Crystal & Space group & Case & Theory & Remark & Result \\
\hline
Y2ZrTi6Si6 & P1 & (1-21) surface & ML-r²SCAN & - & surface energy 1.9 J/m2 \\
Nowotny–Juza LiZnP(110) covered by sulvanite-type Cu$_3$VSe$_4$(110) & - & - & ML-r2SCAN+rVV10 with HSE06 band edges & - & valence offset (film less substrate) -0.4 eV \\
CdZnSe$_2$ & No. 115 & H$_\text{i}$, defect formation energy minimized over growth conditions & ML-r2SCAN+rVV10 with HSE06 band edges & further charges may be stable & formation energy with Fermi level in mid gap 1.7 eV \\
Rb$_6$SeCl$_4$ & No. 5 & (100) facet, from the bulk band edges & ML-HSE & - & ionization energy 3.6 eV \\